Approximate values from a learned model for known or invented materials

Y2Se3 (Fddd), P on Se's site, in the growth that favours it most
functional: ML-r2SCAN+rVV10 with HSE06 band edges
remark: further charges may be stable
E_form (E_F at midgap): 1.34 eV

LuInO3 (P63cm), neutral In vacancy, In-rich
functional: ML-r2SCAN
energy of formation: 8.10 eV